Output of a DFT surrogate for materials that may not exist:

With ML-r²SCAN, we obtain for BaYRh [R-3m] an elastic constant C11 of 52 GPa.
With ML-r²SCAN, we obtain for Ca3TeO6 [R-3, #148] an elastic constant C11 of 192 GPa.
Calculations on K2Sc2Bi2S [I4/mmm, #139] with ML-r²SCAN+rVV10 yield an elastic constant C11 of 85 GPa.
With ML-r²SCAN, we obtain for GdMoGa3 [Pm-3m] an elastic constant C11 of 189 GPa.